# Approximate values from a learned model for possibly hypothetical materials

ZrSn2O6 (P4_2/mnm), (100) slab
functional: ML-r2SCAN
surface energy: 1.4 J/m^2

Nb4Pt5Zn (Pmmm), (010) slab
functional: ML-r2SCAN
surface energy: 2.3 J/m^2

InI (Cmcm), (150) slab
functional: ML-r2SCAN+rVV10
surface energy: 0.2 J/m^2

Sc15N17 (P4/nmm), (104) slab
functional: ML-r2SCAN+rVV10
surface energy: 1.4 J/m^2

PtSn2N (R-3m), (10-14) slab
functional: ML-r2SCAN
surface energy: 0.6 J/m^2

Ba2PdAu3Sn4 (P-4m2), (210) slab
functional: ML-r2SCAN
surface energy: 0.7 J/m^2

Bi24O33(SbO4)2 (P222), (110) slab
functional: ML-r2SCAN
surface energy: 0.5 J/m^2

PdIn32As7P24 (Cm), (021) slab
functional: ML-r2SCAN
surface energy: 0.7 J/m^2

Sc8Re (C2/m), (311) surface
functional: ML-r2SCAN
surface energy: 1.3 J/m^2

Ba2Pd (P-3m1), (0001) slab
functional: ML-r2SCAN
surface energy: 0.2 J/m^2

BAl3N4 (Cm), (10-1) slab
functional: ML-r2SCAN
surface energy: 1.9 J/m^2

HgCd3In2As2S4 (Pm), (21-3) slab
functional: ML-r2SCAN
surface energy: 0.4 J/m^2

ordered Cd0.5Mg0.5S (Pna2_1), (320) slab
functional: ML-PBEsol
surface energy: 0.5 J/m^2

LaYIr (C2/m), (510) surface
functional: ML-r2SCAN
surface energy: 0.8 J/m^2

Ir5Fe (Cmmm), (131) slab
functional: ML-r2SCAN
surface energy: 2.4 J/m^2

Sr5Ge2Ga2O5 (P4/mmm), (110) slab
functional: ML-r2SCAN
surface energy: 0.7 J/m^2

Li2Sc2O (Fd-3m), (331) slab
functional: ML-r2SCAN+rVV10
surface energy: 0.9 J/m^2

Ir7Au (Fm-3m), (111) slab
functional: ML-r2SCAN
surface energy: 2.1 J/m^2

Cu3Ge2Si3P6 (Cc), (101) slab
functional: ML-r2SCAN
surface energy: 1.0 J/m^2

Rb10O3Br4 (I4/mmm), (110) surface
functional: ML-r2SCAN+rVV10
surface energy: 0.3 J/m^2

La2Ni5B4 (Fmmm), (133) slab
functional: ML-r2SCAN
surface energy: 1.6 J/m^2

BeSe (P1), (112) slab
functional: ML-r2SCAN+rVV10
surface energy: 0.6 J/m^2

Sr3Cd3Fe4Cu14Pd12 (P-6m2), (11-20) surface
functional: ML-PBEsol
surface energy: 1.5 J/m^2

LaAsIn2S4 (P2/m), (001) slab
functional: ML-r2SCAN+rVV10
surface energy: 0.3 J/m^2